Approximate values: calculated results with some random noise added.

Going by approximate HSE06, the (0/-) CTL below the CBM for Be on Si's site next to Ti on Si's site in 4H-SiC (P63mc) should be 3.17 eV.
The short answer is that the approximate HSE06 (0/-) CTL below the CBM for the Y_Hf defect in hafnon (hafnium silicate) is about 6.47 eV.
Approximate r2SCAN with hybrid band edges predicts the valence band offset (VBO, hole barrier) for amorphous Si0.8Ta0.2O2.1 on GaN (remark: a learned potential made the glass) to be 1.7 eV.
For reference, the approximate HSE06 E_m (3D) for Ga hopping between interstitial positions in aluminum arsenide (+1 charge state) is 0.9 eV.
The approximate HSE06 result for the pair binding energy (E_F at midgap, energy cost of separating the pair) of the In_Ga–Li_i pair in gallium nitride is -0.10 eV.
The predicted Arrhenius activation energy for diffusion for Ag migration by the vacancy mechanism in Ru (P63/mmc, hcp, on Ru's site, paired with a vacancy of Ru), using approximate r2SCAN, is about 5.0 eV.
Density functional theory with approximate r2SCAN+rVV10 with HSE06 band edges puts the conduction band offset (GeS relative to SnS2) for orthorhombic GeS (100) on a trigonal SnS2 (0001) substrate at about 1.46 eV.
System: PtSe2 on PtTeS (remark: this method failed a lab check: barrier for holes); functional: approximate r2SCAN+rVV10 with HSE06 band edges; valence band offset (PtTeS relative to PtSe2): about -0.83 eV.
Our approximate PBE0 estimate of the pair binding energy (N_O′ + Sn_Ga• -> (N_O–Sn_Ga)×, energy cost of separating the pair) for the N_O–Sn_Ga pair in monoclinic IGZO (P2/m, ordered alloy) is about 0.8 eV.
For Zr on BP(110) (remark: this method failed a lab check: a barrier's change between two contacts on one III–V crystal; this method failed a lab check: a barrier's change between two nitrides or other such compounds on Si or Ge), the electron Schottky barrier expected from approximate r2SCAN with HSE06 band edges is 1.18 eV.
If you need the E_m (3D) for Ta migration by the vacancy mechanism in ZrN (Fm-3m, rock-salt, on Zr's site, paired with a vacancy of Zr), approximate r2SCAN gives 4.5 eV.
The approximate r2SCAN+rVV10 data give the interfacial work of separation for Fm-3m ScB12(100) on Fm-3m ZrC(100) as about 2.5 J/m2.
